Neural-network predictions (not simulated directly):

[ML-HSE] Ba9Ti4O17 [I4/mmm], (103) surface, from the bulk band edges: IP = 4.31 eV